A fitted model's guesses for materials that may not exist (not calculations)

crystal	symmetry	functional	result
I4/mmm TaNi2(001) on P212121 BaSiO3(001), fit 2	-	ML-r2SCAN+rVV10	interface dipole (ID) 3.41 eV
MnSnAsO6	P42nm	ML-r2SCAN+U and HSE06	C12 194 GPa